Estimates, from a fitted model

ML-estimated band gap [eV]
GaHBrN: 4.15
Ba2PdTiO6 (I4/m): 1.68
SnBrCl: 3.53
Rb2MnH9: 3.54
Bi1.53Sb0.47Te2S: 0.27
SrHgSnSe4: 2.06
Ca2MnCuSeO3: 1.39
NaH2C3S: 2.88